Learned estimates of DFT results for possibly hypothetical materials (not first-principles results):

AcAlFeWS6 (Cm) by ML-HSE06 -> estimated bandgap 1.29 eV
Na2NbSbO6 (R3, No. 146) by ML-HSE06 -> estimated bandgap 4.65 eV
Ba3ThS7 (C2/c) by ML-GW (G0W0@r2SCAN) -> estimated bandgap 3.47 eV
ordered Hf0.25Ti0.75O2 (P-4m2, No. 115) by ML-HSE06 -> estimated bandgap 3.84 eV
Mg5Fe2Bi10Ru3C40 (Pm) by ML-HSE06 -> estimated bandgap 0.24 eV
Pd8AuSe2 (Cm, No. 8) by ML-HSE06 -> estimated bandgap 0.00 eV
Ba3MnRu2O9 (I-42d, No. 122) by ML-HSE06 -> estimated bandgap 1.52 eV
Rb2Sn2SbP (P3m1, No. 156) by ML-DD-r2SCANH -> estimated bandgap 0.92 eV
K2Mn6GeS5 (Fmm2, No. 42) by ML-HSE06 -> estimated bandgap 1.94 eV
SrHfSe3 (Pnma, No. 62) by ML-DD-r2SCANH with spin-orbit coupling -> estimated bandgap 1.41 eV
MgGa2SnN4 (P1, No. 1) by ML-HSE06 -> estimated bandgap 2.50 eV
SrPb2SnBr8 (P2/m, No. 10) by ML-HSE06 -> estimated bandgap 3.12 eV
Cs2LiCrI6 (P2/m, No. 10) by ML-HSE06 -> estimated bandgap 1.78 eV
(NH3Cl)2(Cl2) (C2/m, No. 12) by ML-HSE06 -> estimated bandgap 4.86 eV
Gd(NH3)3Br3 (P-1, No. 2) by ML-HSE06 -> estimated bandgap 5.40 eV
Au3Ru7O12 (P6_3/mcm, No. 193) by ML-HSE06 -> estimated bandgap 0.00 eV